Surrogate-model predictions

crystal	theory	remark	ideal work of separation (W_sep) [J m-2]
P6/mmm LaCu₂ (0001)/Fddd titanium disilicide (111) stack	surrogate r2SCAN+rVV10	-	2.87
Fm3̄m potassium sulfide (111)/C2/m Ga₄GeO₈ (201̄) stack	surrogate r2SCAN+rVV10	-	0.49
I4/mmm tin(IV) fluoride (001)/Fm3̄m thorium dioxide (110) stack	surrogate r2SCAN+rVV10	-	0.59
I4/mmm indium (101)/F4̄3m boron phosphide (111)B stack	surrogate r2SCAN+rVV10	this method failed a lab check: work of separation	1.53
Cmcm tantalum monoboride (001)/Fm3̄m hafnium carbide (100) stack	surrogate r2SCAN+rVV10	-	3.01
Fm-3m Al(100) on Pm-3m CoGa(110)	surrogate r2SCAN+rVV10	-	3.05
P63/m Ti3Se4(10-10) on Fm-3m AgBr(110)	surrogate r2SCAN+rVV10	this method failed a lab check: work of separation	1.07
Pm3̄n Nb₃Pt (111)/P2₁/m vanadium pentoxide (001) stack	surrogate r2SCAN+rVV10	this method failed a lab check: work of separation	4.12
Fm-3m Ir(100) on Fm-3m Na2S(111)	surrogate r2SCAN+rVV10	this method failed a lab check: work of separation	0.77
I4/mmm Y₂BiO₂ (101)/Fd3̄m LaNi₂ (100) stack	surrogate r2SCAN+rVV10	-	2.14
P3̄1m ditantalum nitride (112̄1̄)/P3̄m1 Hf₂N₂S (011̄1) stack	surrogate r2SCAN+rVV10	this method failed a lab check: work of separation	2.34
P6₃/mmc ruthenium (0001)/P6/mmm yttrium disilicide (112̄0) stack	surrogate r2SCAN+rVV10	-	3.62